Neural-network predictions for known or invented materials

compound & space group & theory & predicted derivative of the smallest direct gap with respect to ln V [eV] \\
\hline
Sc$_{3}$Y$_{3}$As$_{2}$S$_{12}$ & #8 & ML-r²SCAN+rVV10 & 1.11 \\
InCuLaSrO$_{5}$ & #8 & ML-r2SCAN & -0.16 \\
P$_{4}$H$_{5}$N$_{3}$S & #2 & ML-r²SCAN+rVV10 & 1.63 \\
Ag$_{3}$Zr$_{3}$Sb$_{4}$ & #220 & ML-r²SCAN+rVV10 & -0.65 \\
C$_{18}$H$_{16}$FNO$_{2}$S$_{2}$ & #2 & ML-r²SCAN+rVV10 & 0.86 \\
C$_{10}$H$_{10}$B$_{2}$N$_{4}$ & #11 & ML-r²SCAN+rVV10 & 2.23 \\
YAsSe$_{4}$ & #2 & ML-r²SCAN+rVV10 & 2.36 \\
Rh$_{5}$TlS$_{8}$ & #166 & ML-r2SCAN & 1.66 \\